Estimates for ideal, clean interfaces

- tetragonal Cu2ZnGeTe4 (001)/cubic ZnRh2O4 (100) junction: ML-estimated r2SCAN+rVV10 work of separation 1.85 J/m2
- P-3m1 CaI2(0001) on F-43m InSb(111)A: ML-estimated r2SCAN+rVV10 work of separation 0.2 J/m2
- cubic TiW (111) [bcc (111)]/cubic HfRu (111) junction: ML-estimated r2SCAN+rVV10 work of separation 6.82 J/m2
- hexagonal Ti2GaN (0001)/tetragonal Cs2HgO2 (001) junction: ML-estimated r2SCAN+rVV10 (remark: this method failed a lab check: work of separation) work of separation 0.47 J/m2
- Os (0001)/LaInO3 (100) stack: ML-estimated r2SCAN+rVV10 (remark: this method failed a lab check: a work of adhesion's change between two substrates) work of separation 2.03 J/m2
- cubic RuAl (111)/rhombohedral Sb2TeSe2 (0001) junction: ML-estimated r2SCAN+rVV10 (remark: this method failed a lab check: work of separation) work of separation 2.52 J/m2
- cubic Rh (100)/cubic YPd3 (100) junction: ML-estimated r2SCAN+rVV10 work of separation 4.03 J/m2
- hexagonal Mg (0001)/hexagonal ZrB2 (10-11) junction: ML-estimated r2SCAN+rVV10 work of separation 2.1 J/m2
- cubic PtSn2 (110)/cubic K3AuO (110) junction: ML-estimated r2SCAN+rVV10 (remark: this method failed a lab check: work of separation) work of separation 0.66 J/m2
- cubic NiSi2 (110)/cubic CsAu (110) junction: ML-estimated r2SCAN+rVV10 (remark: this method failed a lab check: work of separation) work of separation 0.94 J/m2
- tetragonal ThOS (001)/rhombohedral RbLuS2 (0001) junction: ML-estimated r2SCAN+rVV10 work of separation 0.28 J/m2
- I4/m Nb5Se4(100) on P63/mmc Ru(0001): ML-estimated r2SCAN+rVV10 work of separation 2.39 J/m2
- tetragonal Nb5Se4 (110)/hexagonal PdTe (10-10) junction: ML-estimated r2SCAN+rVV10 work of separation 0.77 J/m2
- hexagonal Lu (10-11)/orthorhombic PtSi (100) junction: ML-estimated r2SCAN+rVV10 work of separation 4.11 J/m2
- tetragonal Ta2Se (001)/rhombohedral LaCuO2 (11-20) junction: ML-estimated r2SCAN+rVV10 (remark: this method failed a lab check: work of separation) work of separation 0.45 J/m2
- tetragonal Gd2BiO2 (001)/W (110) (Im-3m) junction: ML-estimated r2SCAN+rVV10 work of separation 3.53 J/m2